Estimates only: a machine-learned model predicted what each named method would give, and no value below is a calculation or measurement. Some random noise has been added.

For the complex formed when F at an interstitial site joins a single CV defect in silicon, the ML-estimated HSE06 incremental binding energy (separate cluster and interstitial minus the combined complex, all neutral) is about 3.13 eV.
For the interstitial trapping energy (energy before capture minus energy after, neutral charge states throughout) of Ge containing a single Pd interstitial attached to a monovacancy with one Ga substituted in its first shell, ML-estimated HSE06 yields about 3.2 eV.
This section concerns interstitial Ta as a nearest neighbour of the Sc-on-Si substitution in SiGe, ordered as zinc blende (the real alloy is random), whose neutral-state binding energy in ML-estimated HSE06 is 1.6 eV.
At the ML-estimated HSE06 level, the incremental interstitial binding energy for the defect in silicon made by adding an interstitial Ru atom to a cluster of four As substituted next to a vacancy (remark: all defects neutral) is 1.48 eV.
Entry for Sc at an interstitial site immediately neighbouring Se on the Si sublattice in Si: ML-estimated HSE06 binding energy (neutral pair relative to its separate neutral parts, positive if bound) = about 0.5 eV.
For reference, the ML-estimated HSE06 binding energy (cost of moving the two defects far apart, all species neutral) for a pair of adjacent defects in Si comprising an interstitial H atom and Br substituting for Si is 2.0 eV.
Using ML-estimated HSE06, we find that the pairing energy (isolated neutral defects minus neutral pair, positive if bound) for a pair of adjacent defects in Si (Fd-3m) comprising the Ti-on-Si substitution and interstitial Li is about 0.80 eV.
Our ML-estimated HSE06 estimate of the trapping energy (energy released when the neutral cluster binds one more neutral interstitial) for a single Pt interstitial held at a cluster of three N substituted next to a vacancy in germanium is 1.90 eV.
Note on an extra W atom between lattice sites and the Pt interstitial side by side in Si (Fd-3m): binding energy (energy released when two neutral defects form a neutral pair) with ML-estimated HSE06 is 1.30 eV.
According to ML-estimated HSE06, the interstitial trapping energy (energy before capture minus energy after, neutral charge states throughout) for interstitial C added to a vacancy decorated with two B on adjacent substitutional sites in Ge equals 4.5 eV.
Estimated total binding energy for a monovacancy with one S and one Sb substituted in its first shell in germanium (remark: all defects neutral) (ML-estimated HSE06): 3.85 eV.
As for interstitial Hf attached to a vacancy whose nearest neighbours include one Be in Si (Fd-3m), the neutral-interstitial binding energy with ML-estimated HSE06 comes out at 3.74 eV.
The total binding energy (energy released on assembling the neutral cluster from isolated neutral defects) that ML-estimated HSE06 assigns to the dopant-decorated vacancy SnAl3V in Ge is 2.2 eV.
We report the ML-estimated HSE06 trapping energy (energy released when the neutral cluster binds one more neutral interstitial) for the defect in Ge made by adding the Ag interstitial to a dopant-vacancy complex of composition Sn4V as 1.7 eV.
[ML-estimated HSE06] The interstitial binding energy (relative to the existing neutral cluster and a distant neutral interstitial, positive if bound) for a vacancy with one In on neighbouring lattice sites in germanium with the Na interstitial attached is 1.6 eV.
Density functional theory with ML-estimated HSE06 puts the defect binding energy (pair and separate parts all uncharged, positive means bound) for the Mn_i defect and Cd at a site normally held by Si on neighbouring sites in SiGe, ordered as zinc blende (the real alloy is random) at 1.9 eV.
For Si with a single vanadium interstitial sitting right next to an extra F atom between lattice sites (remark: all defects neutral), the binding energy expected from ML-estimated HSE06 is 0.76 eV.
